Machine-learning estimates, not calculations

Formula  Method  Remark  Work of separation [J/m^2]
RhTe (10-10) covered by Zr3Te (110)  ML-predicted r2SCAN+rVV10  -  3.57
Gd3BiO3 (20-1) covered by ScPt (110)  ML-predicted r2SCAN+rVV10  this method failed a lab check: work of separation  1.88
CaWO4 (001) covered by CaTiO3 (010)  ML-predicted r2SCAN+rVV10  -  1.45
PbSe (110) covered by NdHg (100)  ML-predicted r2SCAN+rVV10  this method failed a lab check: work of separation  1.97
Pmmn Cu3Ge(001) on P-3m1 Ge2As2Te5(0001)  ML-predicted r2SCAN+rVV10  this method failed a lab check: work of separation  0.92
C2/m Nb2Se(100) on Pm-3m Cu3Au(111)  ML-predicted r2SCAN+rVV10  -  2.14
Ag (111) covered by Pd2B (110)  ML-predicted r2SCAN+rVV10  -  2.13
P6/mmm YB2(10-10) on Fd-3m YNi2(111)  ML-predicted r2SCAN+rVV10  -  4.31
YMg (110) covered by PtAl (100)  ML-predicted r2SCAN+rVV10  -  2.71
ScNi2 (100) covered by YPo (100)  ML-predicted r2SCAN+rVV10  -  1.81
LaMg (100) covered by ZrTe3 (001)  ML-predicted r2SCAN+rVV10  -  1.98
film of TiAl (101) on ZrN (110) (rock salt type)  ML-predicted r2SCAN+rVV10  this method has passed no lab check, and failed one on pairs that react  3.27
film of Fe (110) on TaN (110) (rock salt structure)  ML-predicted r2SCAN+rVV10  this method has passed no lab check, and failed one on pairs that react  4.22
Bi2S3 (100) covered by Hf2Si (211)  ML-predicted r2SCAN+rVV10  this method failed a lab check: work of separation  2.3
R-3m TlErS2(0001) on Fmmm Rb2P3(111)  ML-predicted r2SCAN+rVV10  -  0.39
Ta2GaC (0001) covered by Pd2Si (11-21)  ML-predicted r2SCAN+rVV10  -  4.27
film of CuZn (110) on CaO (110) (rock salt type)  ML-predicted r2SCAN+rVV10  this method failed a lab check: a work of adhesion's change between two substrates  1.41
ZrN (100) covered by tetragonal MoO2 (100)  ML-predicted r2SCAN+rVV10  -  2.29
TaNi2 (001) covered by BaAg5 (0001)  ML-predicted r2SCAN+rVV10  -  2.88
K3As (0001) covered by VH2 (111)  ML-predicted r2SCAN+rVV10  this method failed a lab check: work of separation  0.56
P42/n Hf3Ge(100) on I4/mmm Hf3Te2(001)  ML-predicted r2SCAN+rVV10  -  1.6
Nb3Ge (100) covered by NiAl (110)  ML-predicted r2SCAN+rVV10  -  3.31
In (001) covered by TaSi2 (0001)  ML-predicted r2SCAN+rVV10  -  1.83
LiBr (110) covered by ScRh3 (111)  ML-predicted r2SCAN+rVV10  this method failed a lab check: work of separation  0.79
I4/mmm HfH2(101) on R-3 La4Ti3O12(10-14)  ML-predicted r2SCAN+rVV10  this method failed a lab check: work of separation  1.38
film of Ce (001) on Mo-terminated Mo2B (001) (CuAl2 type)  ML-predicted r2SCAN+rVV10  this method has passed no lab check, and failed one on pairs that react  3.7
SrSnO3 (001) covered by FePt (001)  ML-predicted r2SCAN+rVV10  this method failed a lab check: work of separation  2.65
PbZrO3 (011) covered by Cu2ZnSiS4 (010)  ML-predicted r2SCAN+rVV10  -  0.6
Fm-3m KCl(100) on P63/mmc K3Bi(0001)  ML-predicted r2SCAN+rVV10  -  0.24
Hf5Al3N (0001) covered by TiSi2 (001) (Fddd)  ML-predicted r2SCAN+rVV10  -  3.41
P63/mmc ZrNi3(0001) on P63/mmc Tm(0001)  ML-predicted r2SCAN+rVV10  -  3.68
Pm-3m LaB6(111) on Fm-3m Li2O(111)  ML-predicted r2SCAN+rVV10  this method failed a lab check: work of separation  0.54